Learned estimates of DFT results for known or invented materials

ML-r2SCAN run on tetragonal AgCa5Pb3 (space group P4/nmm, No. 129) finished: formation energy = -0.59 eV/atom
an ML model of a learned potential run on a-Mn28Ge18S54 finished: density = 3.24 g/cm³
ML-r2SCAN run on (112)-oriented triclinic Al2GaMoRh3Zn surface (space group P1, No. 1) finished: work function = 4.68 eV
ML-r2SCAN+U run on cubic CoO3Ti (space group I-43m, No. 217) (remark: without LO-TO splitting) finished: highest zone-center phonon = 748 cm-1
ML-r2SCAN run on CuGa2/diamond(110) metal-semiconductor junction finished: interface energy = 3.70 J/m²
ML-HSE06+SOC run on In0.125Ga0.875As0.3125Sb0.6875–In0.9375Al0.0625As0.6875Sb0.3125 heterointerface, strained to InP (001) (remark: this method failed a lab check) finished: electron barrier from the first layer into the second = -0.48 eV
an ML model of a learned potential run on amorphous Al59Si41 oxynitride with 20% N finished: density = 2.76 g/cm³
ML-r2SCAN+rVV10 run on orthorhombic BeGa2La2Se10Sr3 (space group Cmc2_1, No. 36) finished: formation energy = -1.74 eV/atom